# Properties predicted by machine learning for possibly hypothetical materials

Calculations on InZnAgCa (F-43m) with ML-r2SCAN yield a cohesive energy Ec of 2.48 eV/atom.
With ML-r2SCAN+rVV10, we obtain for V3Sc3Te7Se (P4/nmm) a cohesive energy Ec of 4.42 eV/atom.
With ML-r2SCAN, we obtain for NiNdSi2 (Cmcm) a cohesive energy Ec of 5.36 eV/atom.
With ML-r2SCAN, we obtain for Y2SbAs (P2221) a cohesive energy Ec of 4.96 eV/atom.
Calculations on Hg4Ag5Al3BaF24 (P1) with ML-r2SCAN yield a cohesive energy Ec of 3.78 eV/atom.
With ML-r2SCAN, we obtain for CoVAs (P2_1/m) a cohesive energy Ec of 4.51 eV/atom.
With ML-r2SCAN+rVV10, we obtain for Ti3Mo2N6 (P6_3/mcm) a cohesive energy Ec of 6.32 eV/atom.
Calculations on Sc3MgCd4 (P4/mmm) with ML-r2SCAN yield a cohesive energy Ec of 2.55 eV/atom.
Calculations on Ca4PdAu3 (Pm) with ML-r2SCAN yield a cohesive energy Ec of 3.70 eV/atom.
With ML-r2SCAN, we obtain for Mg2ScAsN4 (I-4) a cohesive energy Ec of 4.60 eV/atom.
Calculations on ordered Ba0.25Ca0.75Se (P6_3/mmc) with ML-r2SCAN+rVV10 yield a cohesive energy Ec of 4.75 eV/atom.
Calculations on CuV2O2F8 (P-1) with ML-r2SCAN+rVV10 yield a cohesive energy Ec of 4.76 eV/atom.